ML estimates (not calculations):

| Crystal | Space group | Theory | Result |
|---|---|---|---|
| Ti4SbGaAl2 | #123 | ML-r²SCAN | average volume per atom 16.7 A^3/atom |
| BaFeCu16 | #226 | ML-r²SCAN | DFT+SOC formation energy 0.05 eV/atom |
| Sr3Sn4Rh4PbAu3 | Fmmm | ML-r²SCAN | ρ0λ product 21.8 ×10⁻¹⁶ Ω m² |
| Tb5Ru2Te2 | #63 | ML-r²SCAN | reflectance (λ = 450 nm) 44.2 % |
| Ba14H24AuKN2O6Se2 | #2 | ML-r2SCAN+rVV10 | E_coh 3.69 eV/atom |
| BiSe2 (100) covered by RbMnF3 (100) | - | ML-r2SCAN+rVV10 with HSE06 band edges | conduction band lineup (RbMnF3 measured from BiSe2) 3.32 eV |
| RhCo5Au4 | P4/mmm | ML-r²SCAN | mean imaginary dielectric constant ε₂ due to interband transitions at wavelengths of 800 to 2500 nm 45.7 |
| Pb3P4O13 | #2 | ML-r²SCAN | stiffness coefficient c11 99 GPa |